Machine-learning estimates, not calculations

* Ni(111) in contact with Ti-ended orthorhombic perovskite-structured CaTiO3(010): ML-predicted r²SCAN+rVV10 (remark: this method failed a lab check: a work of adhesion's change between two substrates) interfacial work of separation 1.52 J m-2